These notes report only estimates from a machine-learned model of what the named methods would give, not calculations or measurements. Some random noise has been added.

When a single nitrogen interstitial at the junction of Cr3Ga and Si(110) (remark: an idealized interface) is treated with ML-r2SCAN, the segregation energy (negative when the best interface site is more stable than a site inside the semiconductor) is -1.6 eV.
Question: For the TaNi3 (relaxed from COD 1522612)/Si(100) interface with zinc at a site normally held by Si (remark: an idealized interface), what is the dopant segregation energy (positive if the dopant prefers the semiconductor interior to every interface site) in ML-r2SCAN? Answer: about -2.0 eV.
With exchange and correlation described by ML-r2SCAN, the segregation energy (minimum dopant energy over interface sites minus its energy within the semiconductor) for the hydrogen interstitial located at the SiGe3(001)/a-SiO2 boundary (remark: an idealized interface; a learned potential made the glass) is about -0.84 eV.
Entry for the a-HfO2/Ge(100) heterointerface hosting an extra nickel atom between lattice sites (remark: an idealized interface; a learned potential made the glass): ML-r2SCAN interfacial segregation energy (energy at the preferred interface site, taking the semiconductor interior as zero) = about -0.2 eV.
Within ML-r2SCAN, the interfacial dopant segregation energy for tellurium substituting for Si at the plane of contact between a-Mg0.8Al0.2O1.1 and Si(100) (remark: an idealized interface; a learned potential made the glass) comes to -0.49 eV.
Density functional theory with ML-r2SCAN puts the best-site segregation energy for the boron-on-Si substitution at an interface site in the Hf3Ge2/Si(100) stack (remark: an idealized interface) at about -1.5 eV.
This section concerns Zn on Si(111) with fluorine at an interstitial site at the interface (remark: an idealized interface), whose dopant segregation energy (positive if the dopant prefers the semiconductor interior to every interface site) in ML-r2SCAN is -0.8 eV.
With ML-r2SCAN, the interfacial segregation energy (energy at the preferred interface site, taking the semiconductor interior as zero) for substitutional bismuth on the Si site at the plane of contact between V2C and Si(100) (remark: an idealized interface) is -1.26 eV.
With the ML-r2SCAN functional, the bulk-to-interface segregation energy for the Mo/Si(110) heterointerface hosting the Ge_Si substitutional defect (remark: an idealized interface) works out to 0.3 eV.
The entry for a single chromium interstitial at the interface of Si(110) with an overlayer of Pt (remark: an idealized interface) records the ML-r2SCAN interfacial dopant segregation energy as -1.5 eV.
ML-r2SCAN predicts the segregation energy (final minus initial energy as the dopant leaves the semiconductor interior for the best interface site) for the TiN (rock salt)/Si(110) interface with beryllium at a site normally held by Si (remark: an idealized interface) to be -1.4 eV.
The table lists the ML-r2SCAN segregation energy (best interface site versus semiconductor bulk, negative values favour pile-up) for nitrogen on the Si sublattice located at the Si(111)/PtGe boundary (remark: an idealized interface) as -1.7 eV.
ML-r2SCAN dopant segregation energy (positive if the dopant prefers the semiconductor interior to every interface site) for the Ta_i defect at an interface site in the Y2Au/Ge(100) stack (remark: an idealized interface): -2.6 eV.
Checked the ML-r2SCAN interface segregation energy (lowest-energy interface site minus semiconductor bulk site) for the tantalum interstitial at an interface site in the HfSi/SiGe(110) stack (remark: an idealized interface) and got about -3.7 eV.
As for a single platinum interstitial in the interfacial region of Nb3Ga2/Si(110) (remark: an idealized interface), the segregation energy (negative when the best interface site is more stable than a site inside the semiconductor) with ML-r2SCAN comes out at about -2.4 eV.
In ML-r2SCAN, the interface segregation energy associated with the niobium interstitial at the buried interface of a-Hf0.7Ga0.3O1.85-covered SiGe3(001) (remark: an idealized interface; a learned potential made the glass) is -1.3 eV.
In ML-r2SCAN, the best-site segregation energy associated with tellurium at a site normally held by Si placed at the LaIr5-on-Si(111) interface (remark: an idealized interface) is -1.45 eV.
